A fitted model's guesses for real and hypothetical materials

amorphous Sr0.9Si0.1O1.1 on SiGe was studied in ML-r²SCAN with hybrid band edges (remark: a learned potential made the glass; this method failed a lab check), where its electron barrier equals 1.45 eV. amorphous Zn1O0.73N0.18 on monolayer WSe2 was studied in ML-r²SCAN with hybrid band edges (remark: a learned potential made the glass; this method failed a lab check), where its electron barrier equals -0.17 eV.